## LiSbF$_6$ (R$\bar{3}$, #148), Sb-site Cr (CrSb)
ML-r²SCAN with HSE06 band edges results
remark: further charges may be stable
(0/1−) thermodynamic transition level above the valence band edge: 4.7 eV

## amorphous Ta16Sb28S56
ML-r²SCAN+rVV10 results
remark: a learned potential made the glass
ΔE$_{form}$: -0.5 eV per atom

## Zr$_3$Ti$_3$MoN$_4$ (P3$_2$21, #154)
ML-r²SCAN results
room-temperature resistivity: 63 μΩ cm

## RuAl(110) on MgWO4(010) (wolframite structure)
ML-r²SCAN+rVV10 with HSE06 band edges results
electron injection barrier: 0.7 eV

## amorphous SiO2/HfO2 with an oxide layer of 50% Pa and 50% P
ML-r²SCAN results
remark: a learned potential made the glass; this method failed a lab check; the HfO2 is largely crystalline
ΔV$_T$: -0.43 V

## SrAg2MnCl6 (R-3)
ML-r²SCAN+U+rVV10 results
m$_h$*: 5 mₑ

## MgCe8S4 (I4/m)
ML-r²SCAN results
free-carrier plasma frequency: 1.6 eV

## SrRuF₆ (P312, no. 149)
ML-r²SCAN results
estimated band gap: 0.6 eV